# Output of a DFT surrogate

MnGe (P213) was studied in ML-DFT (r2SCAN), where its formation energy per atom equals -0.04 eV per atom. Within ML-r2SCAN+rVV10, In₇Se₁₀ (#155) is found to have a formation energy per atom of -0.63 eV per atom.